These calculated values have been blurred a little, so none is exact

With approximate HSE06, we obtain for a single Ga atom replacing Si as a nearest neighbour of the Ga_Si substitutional defect in 4H-SiC a thermodynamic charge transition level (0/-1) from the valence band of 0.26 eV.

With approximate HSE06, we obtain for a complex of Fe at a site normally held by Ga and the Cl_O substitutional defect at nearest-neighbour separation in beta-Ga2O3 a fixed-charge binding energy for Cl_O(+1) + Fe_Ga(0) → Cl_O–Fe_Ga(+1) of 0.25 eV.

With approximate HSE06, we obtain for a V_O vacancy paired with a V_Zr vacancy in monoclinic ZrO2 (P21/c) (remark: the host may rearrange around v_O–v_Zr(0); the host may rearrange around v_Zr(-2); v_Zr can rearrange into a lower defect) a binding energy (positive if they attract) (v_O(+2) + v_Zr(-2) → v_O–v_Zr(0)) of 2.56 eV.

With approximate HSE06, we obtain for the C-on-N substitution with an interstitial H atom as its nearest neighbour in wurtzite AlN (remark: C_N–H_i(+4) may not be converged) a +4/+1 thermodynamic level below the CBM of 5.48 eV.

With approximate HSE06, we obtain for substitutional W on the Hf site and the Sr-on-Hf substitution side by side in monoclinic HfO2 (P21/c) a ε(0/-1) above the valence band maximum of 3.24 eV.

Calculations on the F_O-F_i pair in cubic In2O3 with approximate HSE06 yield a transition level above valence band (+1/0) of 0.42 eV.

With approximate HSE06, we obtain for F substituting for O paired with Hf on the Al site in θ-Al2O3 a +2/0 charge-state transition energy above the VBM of 4.74 eV.

With approximate HSE06, we obtain for substitutional Hf on the Si site in the first coordination shell of substitutional Si on the N site in β-Si3N4 an energy released by the reaction Hf_Si(0) + Si_N(-1) → Hf_Si–Si_N(-1) of -0.15 eV.

Calculations on Ti interstitial in charge state +1 in silicon (unpaired electrons: 3) with approximate r2SCAN yield a migration energy (in all three dimensions) of 1.66 eV.

With approximate r2SCAN meta-GGA, we obtain for vanadium migration by the interstitial mechanism in AlAs (F-43m) (zinc-blende, charge +2, unpaired electrons: 3) a 3D migration energy barrier Em of 1.87 eV.

Calculations on boron at a silicon site paired with silicon in place of one hafnium atom in hafnon, HfSiO4 with approximate HSE06 yield a ε(0/-1) above the valence band maximum of 1.85 eV.

Calculations on B-site Sn with an adjacent B vacancy, q = -2 in BN (F-43m) (zinc-blende) with approximate r2SCAN yield a kinetic barrier to long-range diffusion (in all three dimensions) of 3.82 eV.